## ScPt3 on CdTe(110)
ML-r2SCAN meta-GGA results
interface energy: 0.85 J/m2

## Li2O (Fm-3m, cubic), substitutional Ca on the Li site (CaLi), in the growth environment that most promotes this defect
ML-r2SCAN with HSE06 band edges results
remark: further charges may be stable
E_form (EF at midgap): 1.34 eV

## Sr3Be9W4O24 (P-3m1)
ML-GW (G₀W₀@r2SCAN) results
predicted Eg: 5.24 eV

## glassy Si–Al–O–N (21.9 at.% Si, 17.9 at.% Al, 39.1 at.% O and 21.1 at.% N)
ML-r2SCAN with HSE06's shift results
remark: a learned potential made the glass; this method failed a lab check
predicted E_Tauc: 5.35 eV

## Ga0.5In0.5P/In0.375Ga0.625As0.8125Sb0.1875 heterojunction, (001) orientation, at the in-plane lattice constant of In0.375Al0.625As
ML-HSE06+SOC results
remark: this method failed a lab check
conduction-band offset (In0.375Ga0.625As0.8125Sb0.1875 minus In0.5Ga0.5P): -0.45 eV

## MgZn6HgTe8 (P-42m)
ML-r2SCAN+rVV10 results
ε(0): 10.9

## YSi(001) deposited on GdVO4(100)
ML-r2SCAN+rVV10 results
remark: this method failed a lab check
W_sep: 1.20 J/m2

## glassy Ti–Si–O (28 at.% Ti, 5.3 at.% Si and 66.7 at.% O)
ML-r2SCAN meta-GGA results
remark: a learned potential made the glass
static dielectric constant ε0: 22.6

## NaTi4S8 (F-43m)
ML-rev-vdW-DF2 results
formation energy: -1.38 eV/atom

## SrLaMnAsO6 (R3), at 300 K
ML-r2SCAN+U results
lattice thermal conductivity without isotope scattering: 2.67 W/m-K

## La10Te19 (P4_2/n, tetragonal)
ML-r2SCAN+rVV10 results
G-modulus: 29.8 GPa

## La2Ba3GeS4(100) (Cm, monoclinic)
ML-r2SCAN meta-GGA results
surface energy γ: 0.42 J/m2

## Mo3La2Ge4 (P2_1/c, monoclinic)
ML-r2SCAN meta-GGA results
unscreened plasma frequency: 1.53 eV

## ZnMgSe2 (P-4m2, tetragonal)
ML-r2SCAN+rVV10 results
hole eff. mass: 0.94 m_0

## Cu3In2Hf5 (R-3m, rhombohedral)
ML-r2SCAN meta-GGA results
formation energy: -0.13 eV/atom

## Sn2KGe3(010) (P2_1/m, monoclinic)
ML-r2SCAN meta-GGA results
surface energy γ: 0.54 J/m2

## VRh on Si(110), with Pt segregated at the interface
ML-r2SCAN with HSE06 band edges results
remark: this method failed a lab check
n-type barrier height: 0.67 eV

## In0.25Al0.6875Ga0.0625As0.4375P0.5625/InAs heterojunction, (110) orientation, at the in-plane lattice constant of InP
ML-HSE06+SOC results
remark: this method failed a lab check
conduction-band offset (InAs minus In0.25Al0.6875Ga0.0625As0.4375P0.5625): -0.71 eV

## AlMn6P4 (P-6m2, hexagonal)
ML-r2SCAN meta-GGA results
G-modulus: 73 GPa

## glassy SiB0.778N (ρ = 2.821 g/cm³)
ML-r2SCAN+rVV10 results
remark: a learned potential made the glass
modulus of elasticity: 227 GPa

## Al0.9375Ga0.0625As0.4375Sb0.5625/In0.3125Al0.0625Ga0.625As0.8125P0.1875 heterojunction, (001) orientation, at the in-plane lattice constant of In0.875Al0.125P
ML-HSE06+SOC results
remark: this method failed a lab check
conduction-band offset (In0.3125Al0.0625Ga0.625As0.8125P0.1875 minus Al0.9375Ga0.0625As0.4375Sb0.5625): -0.61 eV

## CrNb2Se6 (C2/m), (11-2) surface
ML-r2SCAN meta-GGA results
workfunction: 5.22 eV

## TaBeLiO4 (Pnma, orthorhombic), temperature: 300
ML-r2SCAN meta-GGA results
r2SCAN-BTE orientationally averaged lattice thermal conductivity at 300 K in the isotopically pure limit: 5.8 W/m-K

## Na2NiS2 (Cmc21), Na on Ni's site
ML-r2SCAN+rVV10 with HSE06 band edges results
remark: further charges may be stable
trap level Et − Ev (+1/0): 0.43 eV

## Cu3Se2 on BeTe(110)
ML-r2SCAN meta-GGA results
interface energy: 0.36 J/m2

## W6Mo3Fe2V5Ta4(100) (Cmmm, orthorhombic)
an ML model of the study of adsorption in HSE06 (starting from r2SCAN's structures) results
energy of hydrogen adsorption with the Heyd–Scuseria–Ernzerhof (HSE06) functional: -1.13 eV

## glassy Ti–B–O (29.1 at.% Ti, 5.1 at.% B and 65.8 at.% O)
ML-r2SCAN meta-GGA results
remark: a learned potential made the glass
static dielectric constant ε0: 26.0

## Rh3MnSb4(001) (P2_1, monoclinic)
ML-r2SCAN+rVV10 results
surface energy γ: 1.15 J/m2

## Pt11Mo2ZnLa3Ca2(101) (P4mm, tetragonal)
ML-r2SCAN meta-GGA results
workfunction: 3.63 eV

## Sn3Ta2Ca3Sb4O21 (I-4m2, tetragonal)
ML-r2SCAN meta-GGA results
predicted Eg: 1.30 eV

## Ir3Si(001) deposited on FeAl6(001)
ML-r2SCAN+rVV10 results
remark: this method failed a lab check
W_sep: 5.67 J/m2

## amorphous SiO2/HfO2 with an oxide layer of Sr
ML-r2SCAN meta-GGA results
remark: a learned potential made the glass; this method failed a lab check; the HfO2 is largely crystalline
Vth shift: -1.148 V